Values estimated by a neural network for real and hypothetical materials (not first-principles results)

With ML-r2SCAN and HSE06, we obtain for RbCu₂(MoO₄)₂(OH)₂ in No. 12 an electronic permittivity of 3.4.
Calculations on PbCePa₂O₈ in No. 119 with ML-r²SCAN yield a bulk modulus of 171 GPa.
Calculations on amorphous As79Al21 oxynitride with 39% N with ML-HSE (remark: a learned potential made the glass) yield an estimated gap with tail states of 3.4 eV.
Calculations on NaMn(SO₄)₂ in No. 12 with ML-r2SCAN+U and HSE06 yield a static dielectric constant of 7.
With ML-r²SCAN, we obtain for a neutral missing oxygen atom in Ca₃Ga₃NbGe₂O₁₄ in No. 150 (O-rich limit) a formation energy of 3.6 eV.
With ML-HSE06 + spin-orbit coupling, we obtain for InAs/In₀.₃₁₂₅Al₀.₁₈₇₅Ga₀.₅As₀.₇₅Sb₀.₂₅ on GaSb(001) (remark: this method failed a lab check) a hole barrier from the first layer into the second of -0.3 eV.
Calculations on Sc₅Si₂As in No. 140 with ML-r²SCAN yield a shear modulus of 54 GPa.
Calculations on a film of MgSe (100) (Fm3̄m) on Tl₂BeF₄ (100) (Pnma) with ML-r2SCAN+rVV10 (remark: this method failed a lab check) yield a work of separation of 0.5 J/m².
Calculations on LaCuF₆ in No. 148 with ML-r²SCAN yield a hole mass of 17 m_e.
Calculations on P63/mmc NbSe2(0001) on R-3c InBO3(10-11), fit 2 with ML-r2SCAN+rVV10 (remark: this method failed a lab check) yield a work of separation of 0.4 J/m².
Calculations on amorphous Si66Co34 oxide with ML-r2SCAN+rVV10 (remark: a learned potential made the glass) yield a density of 2.9 g/cm³.
With ML-r2SCAN+rVV10, we obtain for Rb₂Pb₃I₈ in No. 12 a bulk modulus of 13 GPa.
With ML-HSE06 + spin-orbit coupling, we obtain for Si0.09375Ge0.90625/Si0.375Ge0.625 on Ge(110) (remark: this method failed a lab check) an electron barrier from the first layer into the second of -0.1 eV.
With an ML model of the study of adsorption in HSE06 (starting from r2SCAN+rVV10's structures), we obtain for the (103) facet of V₅Fe₄Co in No. 123 an adsorption energy of CO by HSE06 of -2.6 eV.
With ML-HSE, we obtain for the (131) facet of TlSn₂SbO₈ in No. 65 (from the bulk band edges) an ionization potential of 8.5 eV.
With ML-r²SCAN, we obtain for a-AlHfSiON (23.6 at.% Al, 9.9 at.% Hf, 9.5 at.% Si, 22.8 at.% O and 34.2 at.% N) (remark: a learned potential made the glass) a static dielectric constant of 13.